In<sub>0.125</sub>Al<sub>0.8125</sub>Ga<sub>0.0625</sub>P/Ga<sub>0.9375</sub>In<sub>0.0625</sub>As heterojunction, strained to GaAs (001); ML-HSE06 with spin–orbit coupling (remark: this method failed a lab check); band offset VBM(In<sub>0.125</sub>Al<sub>0.8125</sub>Ga<sub>0.0625</sub>P) − VBM(In<sub>0.0625</sub>Ga<sub>0.9375</sub>As): -0.9 eV